Machine-learning estimates, not calculations

Formula & Method & Remark & Work of separation per unit area [J/m^2] \\
\hline
P42/mnm TaO2(110) on P-3m1 AgScSe2(10-12) & ML-estimated r²SCAN+rVV10 & this method failed a lab check: work of separation & 0.88 \\
MgO (100) covered by TaSb2 (20-1) & ML-estimated r²SCAN+rVV10 & this method failed a lab check: work of separation & 0.49 \\
BaAgSb (10-10) covered by InBi (001) & ML-estimated r²SCAN+rVV10 & this method failed a lab check: work of separation & 0.79 \\
Mo (100) covered by Mg (10-10) & ML-estimated r²SCAN+rVV10 & - & 2.83 \\
RuAl2 (001) covered by AlAs (111)A & ML-estimated r²SCAN+rVV10 & - & 1.77 \\
P6222 TaGe2(0001) on P63/mmc CuS(0001) & ML-estimated r²SCAN+rVV10 & - & 1.77 \\
Ag2BaSnSe4 (010) covered by Ta (110) & ML-estimated r²SCAN+rVV10 & this method failed a lab check: work of separation & 2.4 \\
P63/mcm Hf5Ge3(10-10) on P63/mmc Ru(10-11) & ML-estimated r²SCAN+rVV10 & - & 5.22 \\
CuGaS2 (101) covered by cubic La2O3 (110) & ML-estimated r²SCAN+rVV10 & - & 1.11 \\
AlGaAs2 (100) [zincblende (110)] covered by Y2Ti2O7 (110) & ML-estimated r²SCAN+rVV10 & - & 0.82 \\
R-3m PtCoO2(01-12) on R-3m KErS2(10-14) & ML-estimated r²SCAN+rVV10 & this method failed a lab check: work of separation & 0.92 \\
Fm-3m NbN(100) on P42/mnm MoO2(001) & ML-estimated r²SCAN+rVV10 & - & 2.09 \\